Surrogate-model predictions

Formula, Theory, Remark, Work of separation [J/m²]
L12 ThRh3(100)/anti-Ruddlesden-Popper Ca4P2O(001), ML-estimated r²SCAN+rVV10, this method failed a lab check: work of separation, 2.6
bcc Cr(100)/orthorhombic Fe3Al2Si4(010), ML-estimated r²SCAN+rVV10, -, 3.39
Fm-3m CoSi2(110) on I41/amd ZrSiO4(100), ML-estimated r²SCAN+rVV10, this method failed a lab check: work of separation, 1.03
orthorhombic NiGe(001)/cubic SiGe(110), ML-estimated r²SCAN+rVV10, this method failed a lab check: work of separation, 2.13